Neural-network predictions for real and hypothetical materials (not simulated directly):

single-layer HfSe2/IrO2(110) by ML-r2SCAN+rVV10 → unrelaxed separation energy per unit area 0.4 J m-2